These calculated values have been blurred a little, so none is exact

With approximate r2SCAN, we obtain for diffusing Au interstitials with charge +1 in MgO in Fm-3m (rock-salt) a migration enthalpy (in all three dimensions) of 0.66 eV.